Surrogate-model predictions

crystal, symmetry, system, method, remark, result
HfO2, Pca21, complex of Be occupying one Hf site and the Sr-on-Hf substitution at nearest-neighbour separation, surrogate HSE06, shallow levels aren't counted, 0/-2 thermodynamic level (from VBM) 1.4 eV
wurtzite GaN, P63mc, C_N-Ni_Ga complex, ML-estimated HSE06, shallow levels aren't counted, transition level above valence band (0/-1) 1.38 eV